Machine-learning estimates, not calculations

Calculations on interstitial F diffusion in TiSi2 in Fddd (C54) with ML-predicted r2SCAN yield a migration enthalpy of 0.93 eV.
Calculations on P_int, q = +5 in SiC (3C) with estimated r2SCAN yield a migration energy of 4.04 eV.
Calculations on diffusing Fe interstitials in charge state +1 in Ga2O3 (β-phase) with ML-predicted r2SCAN yield a kinetic barrier to long-range diffusion of 0.14 eV.
With surrogate HSE06, we obtain for interstitially diffusing La [+3] in bulk 2H-WSe2 a migration enthalpy of 1.6 eV.
Calculations on chromium migration by the interstitial mechanism in SnO in P4/nmm (tetragonal, charge +3) with ML-estimated HSE06 yield a hopping barrier for long-range diffusion of 1.07 eV.
With estimated r2SCAN, we obtain for the Cl interstitial with charge +1 in bulk 2H-MoS2 a kinetic barrier to long-range diffusion of 0.75 eV.
With ML-predicted r2SCAN, we obtain for Nb migration by the interstitial mechanism in LaAlO3 in R-3c (rhombohedral, charge +2) a migration barrier of 2.17 eV.
Calculations on the +3 state of Ti(i) in MgO in Fm-3m (rock-salt) with ML-estimated r2SCAN yield a rate-limiting migration barrier of 1.77 eV.
With ML-r2SCAN, we obtain for Re_Al with a neighbouring V_Al [-4] in Al2O3 (corundum) an energy barrier for diffusion (excluding formation) of 2.77 eV.
With ML-r2SCAN, we obtain for mobile interstitial Be in the +2 charge state in Y3Al5O12 in Ia-3d (garnet) a migration barrier of 0.9 eV.
With ML-HSE06, we obtain for As on O moving with a neighbouring V_O carrying total charge +1 in tetragonal SrTiO3 a migration energy of 1.35 eV.
With ML-estimated r2SCAN, we obtain for the +3 state of Cl_F with a neighbouring V_F in CaF2 (fluorite-type) a migration energy of 1.97 eV.
Calculations on the 0 state of the interstitial Ag atom in AlN in P63mc (wurtzite) with surrogate r2SCAN yield a long-range migration barrier of 0.68 eV.
Calculations on S_i in the -2 charge state in ZnO in P63mc (wurtzite) with estimated r2SCAN yield a diffusion barrier of 1.07 eV.
With ML-r2SCAN, we obtain for Hf_B + V_B complex in the -2 charge state in BAs (zinc-blende) an activation energy for migration of 3.83 eV.
Calculations on Mg hopping via vacancies in Ta in Im-3m (bcc, on Ta's site, paired with a vacancy of Ta) with ML-r2SCAN yield a long-range migration barrier of 0.78 eV.